Properties predicted by machine learning for possibly hypothetical materials:

With ML-G0W0 with spin-orbit coupling, we obtain for BiGaHf2Ti4O16 (P2/c) an estimated bandgap energy of 3.3 eV. With ML-GW (G₀W₀@r²SCAN), we obtain for LuZrSc₂BC₂F₈ (P2₁, #4) an estimated bandgap energy of 3.6 eV. With ML-HSE06, we obtain for GaPt2S4 (C2/m) an estimated bandgap energy of 0.0 eV. Calculations on Be₃TeS₂ (Cmc2₁, #36) with an ML model of an optimally tuned hybrid with spin-orbit coupling yield an estimated bandgap energy of 4.2 eV. Calculations on RbCeAlS₄ (P2₁/m, #11) with ML-HSE06 yield an estimated bandgap energy of 1.5 eV. With an ML model of an optimally tuned hybrid with spin-orbit coupling, we obtain for Zn₅Cd₂Cu₂Si₃CS₁₃ (Pmm2, #25) an estimated bandgap energy of 2.1 eV. With ML-HSE06, we obtain for CsPu₃TlNiO₁₂ (Pnma, #62) an estimated bandgap energy of 2.0 eV. Calculations on C₁₆In₁₁OI (P1, #1) with ML-HSE06 yield an estimated bandgap energy of 0.2 eV. With ML-HSE06, we obtain for Zr₁₈V₁₀N₅O₆ (R3̄m, #166) an estimated bandgap energy of 0.0 eV. With ML-HSE06, we obtain for ordered Ga₀.₅Al₀.₅Te₀.₅S₀.₅ (P3m1, #156) an estimated bandgap energy of 1.4 eV. With ML-HSE06, we obtain for Zr₄ZnS₃ (I4/mmm, #139) an estimated bandgap energy of 0.0 eV. With ML-HSE06, we obtain for langasite-type Ba₃Ga₃TaSi₂O₁₄ an estimated bandgap energy of 5.7 eV.